# Machine-learning estimates for possibly hypothetical materials (not simulated directly)

When LaHfPt2Al (P42/mmc) is calculated with ML-r2SCAN, the formation energy is -1.1 eV per atom.
When CsBi2 (No. 227) is calculated with ML-r2SCAN, the formation energy is -0.4 eV per atom.
We ran ML-r2SCAN+rVV10 on In2BrCl2 (P4/mmm) and found that its formation energy is -1.0 eV per atom.
When Au2TiSi (No. 63) is calculated with ML-r2SCAN, the formation energy is -0.3 eV per atom.
We ran ML-r2SCAN on LiVOF4 (No. 14) and found that its formation energy is -3.0 eV per atom.
When Tl2OsCl2F4 (No. 12) is calculated with ML-r2SCAN, the formation energy is -1.6 eV per atom.
When TbMnMo5S8 (No. 1) is calculated with ML-r2SCAN, the formation energy is -1.1 eV per atom.
We ran ML-r2SCAN on NbCrAl14 (P4/mmm) and found that its formation energy is -0.1 eV per atom.
We ran ML-r2SCAN on Ti3Co2 (No. 70) and found that its formation energy is -0.2 eV per atom.
When AgMn7O12 (No. 204) is calculated with ML-r2SCAN+U, the formation energy is -1.8 eV per atom.
We ran ML-r2SCAN on GaPaCl8 (No. 1) and found that its formation energy is -1.8 eV per atom.
When Mg6TlZnSb5 (No. 2) is calculated with ML-r2SCAN+rVV10, the formation energy is -0.3 eV per atom.
When Y5ZrIn12Ga2 (P6/mmm) is calculated with ML-r2SCAN, the formation energy is -0.5 eV per atom.
We ran ML-r2SCAN on Ti5AlSnPd13 (No. 1) and found that its formation energy is -0.6 eV per atom.
We ran ML-r2SCAN on Sr3Mg2Al7 (No. 166) and found that its formation energy is -0.2 eV per atom.
When RbPa2P3 (No. 164) is calculated with ML-r2SCAN, the formation energy is -1.1 eV per atom.
When Sr2Pt4As3 (I-4m2) is calculated with ML-r2SCAN, the formation energy is -0.9 eV per atom.
We ran ML-r2SCAN on Ga6Ge4O15 (No. 143) and found that its formation energy is -1.9 eV per atom.
We ran ML-HSEsol on YHf2Ga2AuSb4 (No. 9) and found that its formation energy is -0.6 eV per atom.
When TlTa6Se8 (No. 174) is calculated with ML-r2SCAN, the formation energy is -0.8 eV per atom.
We ran ML-r2SCAN on Ti6Fe5Pd (No. 65) and found that its formation energy is -0.2 eV per atom.
When AgPd2In5O10H2 (No. 166) is calculated with ML-r2SCAN, the formation energy is -1.3 eV per atom.
When DyErFe2Te (No. 55) is calculated with ML-PBEsol, the formation energy is -0.5 eV per atom.
When BaLaAlO4 (P42/nmc) is calculated with ML-r2SCAN, the formation energy is -3.4 eV per atom.